Compound, Symmetry, Method, Remark, Result
"amorphous Te-Ge-Ag (22 at.% Ge and 22 at.% Ag, balance Te)", -, ML-r²SCAN, a learned potential made the glass, static dielectric constant 29.8
InMn₃Ge₂, "P2₁2₁2₁, orthorhombic", ML-PBEsol, -, bulk modulus 139 GPa